Surrogate-model predictions

surrogate HSE06 hybrid DFT run on theta-Al2O3, carbon interstitial complexed with aluminum-site hafnium (C_{i}–Hf_{Al}) (remark: shallow levels aren't counted) finished: (+1/0) thermodynamic transition level above the valence band edge = 3.77 eV
surrogate r2SCAN meta-GGA run on LaAlO3 (R-3c), N migration by the interstitial mechanism, rhombohedral, charge +3 finished: migration barrier = 0.89 eV
surrogate HSE06 hybrid DFT run on beta-Ga2O3, gallium monovacancy complexed with gallium-site antimony (V_{Ga}–Sb_{Ga}) (remark: shallow levels aren't counted) finished: (+1/0) thermodynamic transition level above the valence band edge = 1.43 eV
estimated HSE06 hybrid DFT run on α-quartz SiO2 (P3221), Mg on Si's site next to Y on Si's site finished: pairing energy ((Mg_{Si}-Y_{Si})× formed from Mg_{Si}× + Y_{Si}×, isolated defects minus complex) = 2.99 eV
estimated HSE06 hybrid DFT run on wurtzite GaN (P63mc), Mo on Ga's site next to Si on Ga's site finished: pairing energy (neutral pair from neutral constituents, isolated defects minus complex) = 0.17 eV
ML-HSE06 hybrid DFT run on monoclinic ZrO2 (P21/c), F on O's site next to Si on O's site finished: pairing energy ((F_{O}-Si_{O})••••• formed from F_{O}• + Si_{O}••••, isolated defects minus complex) = -0.28 eV
ML-HSE06 hybrid DFT run on tetragonal SrTiO3 (I4/mcm, No. 140), titanium-site zinc complexed with titanium-site calcium (Zn_{Ti}–Ca_{Ti}) finished: pairing energy (neutral pair from neutral constituents, isolated defects minus complex) = 0.61 eV
ML-estimated HSE06 hybrid DFT run on ZnTe, iron interstitial complexed with a copper interstitial (Fe_{i}–Cu_{i}) finished: pairing energy ((Cu_{i}-Fe_{i})•• formed from Cu_{i}• + Fe_{i}•, isolated defects minus complex) = -0.09 eV
estimated HSE06 hybrid DFT run on tetragonal GeO2, manganese interstitial complexed with oxygen-site selenium (Mn_{i}–Se_{O}) finished: pairing energy (n-type limit, E_F = E_c, isolated defects minus complex) = 0.24 eV
surrogate HSE06 hybrid DFT run on 4H-SiC (P63mc), Li on C's site next to interstitial O (remark: shallow levels aren't counted) finished: (+1/0) thermodynamic transition level above the valence band edge = 1.26 eV
surrogate HSE06 hybrid DFT run on MgO, potassium interstitial complexed with oxygen-site phosphorus (K_{i}–P_{O}) finished: pairing energy ((P_{O}-K_{i})× formed from P_{O}′ + K_{i}•, isolated defects minus complex) = 0.71 eV
ML-predicted HSE06 hybrid DFT run on diamond (C), iron interstitial complexed with tin on a lattice site (Fe_{i}–Sn_{C}) finished: pairing energy (p-type limit, E_F = E_v, isolated defects minus complex) = 0.79 eV
ML-HSE06 hybrid DFT run on AlN, iron interstitial complexed with aluminum-site lithium (Fe_{i}–Li_{Al}) finished: pairing energy ((Li_{Al}-Fe_{i})× formed from Li_{Al}′ + Fe_{i}•, isolated defects minus complex) = 2.81 eV
ML-estimated HSE06 hybrid DFT run on monoclinic HfO2, potassium interstitial complexed with hafnium-site magnesium (K_{i}–Mg_{Hf}) finished: pairing energy (neutral pair from neutral constituents, isolated defects minus complex) = 4.9 eV
ML-predicted HSE06 hybrid DFT run on tungstenite (WS2) (P63/mmc, No. 194), tungsten-site zinc complexed with tungsten-site molybdenum (Zn_{W}–Mo_{W}) finished: pairing energy (neutral pair from neutral constituents, isolated defects minus complex) = 0.01 eV
surrogate HSE06 hybrid DFT run on HfZrO4 (Pc), vacancy of Hf next to a vacancy of Hf, an ordered alloy (remark: shallow levels aren't counted) finished: (-6/-8) thermodynamic transition level above the valence band edge = 2.57 eV